Surrogate-model predictions

The Zr monovacancy directly beside the N_O substitutional defect in HfZrO4 in Pc (an ordered alloy) was studied in surrogate HSE06, where its binding energy evaluated at the host's own trapped hole's level equals 3.69 eV.

Within ML-predicted HSE06, an extra, interstitial Be atom beside Sc at a Be site in wurtzite BeO in P63mc is found to have a binding energy for E_F pinned at the conduction band's bottom of 1.82 eV.

Within ML-HSE06, substitutional N on the C site and Si occupying one C site side by side in C in Fd-3m is found to have an association energy for N_C(+1) + Si_C(0) → N_C–Si_C(+1) of 1.14 eV.

The Fe_i-Mn_i pair in diamond cubic Si was studied in ML-predicted HSE06, where its E_B (neutral) equals 0.57 eV.

The Ge_Ga-I_O complex in β-Ga2O3 in C2/m was studied in ML-HSE06, where its charge-conserving binding energy for Ge_Ga(+1) + I_O(+1) → Ge_Ga–I_O(+2) equals -0.67 eV.

Within ML-predicted HSE06, a nearest-neighbor pair of a nitrogen atom at an interstitial site and substitutional boron on the hafnium sublattice in monoclinic HfO2 is found to have a binding energy (Fermi level at the conduction band's bottom) of -0.03 eV.

Within ML-HSE06, a nearest-neighbor pair of Bi replacing a C atom and Al in place of one Si atom in 4H-SiC is found to have a binding energy for E_F pinned at the valence band's top of 1.38 eV.

Within estimated HSE06, the first-neighbour pair formed by the I_P substitutional defect and substitutional Cl on the P site in zinc-blende GaP is found to have a binding energy (positive if they attract) (between neutral defects) of 0.43 eV.

The In-on-Zr substitution and interstitial H on neighbouring sites in m-ZrO2 was studied in ML-HSE06, where its neutral complex dissociation energy equals 4.88 eV.

Within surrogate HSE06, Y at an interstitial site next to P at a site normally held by O in cubic Y2O3 is found to have a binding energy (positive if they attract) (between neutral defects) of 3.59 eV.

An interstitial Cr atom paired with F at a site normally held by O at nearest-neighbour distance in corundum (Al2O3) was studied in estimated HSE06, where its neutral complex dissociation energy equals 1.84 eV.

A nearest-neighbor pair of W substituting for In and La at a Zn site in InGaZnO4 in P2/m (an ordered alloy) was studied in ML-predicted HSE06, where its complex binding energy, La_Zn(+1) + W_In(+2) → La_Zn–W_In(+3) equals -0.43 eV.